These calculated values have been blurred a little, so none is exact.

Approximate HSE | In on Zn's site next to Na on Zn's site in wurtzite ZnO (P63mc) (remark: a level of Na_Zn may be missing) | binding energy (positive if they attract) (between neutral defects) | 3.2 eV
For In on Ga's site next to Si on Ga's site in wurtzite GaN (P63mc), we find the approximate HSE binding energy (positive if they attract) (between neutral defects) to be about 0.29 eV.
We consider the P_C-V_C complex in carbon (Fd-3m), for which the approximate HSE binding energy (positive if they attract) (between neutral defects) is about 8.60 eV.
Based on approximate HSE, the binding energy (positive if they attract) (between neutral defects) for the Bi_Si-Ni_i complex in diamond cubic silicon is estimated at about -0.45 eV.
For reference, the approximate HSE binding energy (positive if they attract) (between neutral defects) for the Al_Si-N_Si complex in diamond cubic silicon (Fd-3m) is 2.0 eV.
Within the approximate HSE approximation, the binding energy (positive if they attract) (between neutral defects) for As on N's site next to Si on Ga's site in wurtzite GaN (P63mc) takes the value 0.30 eV.
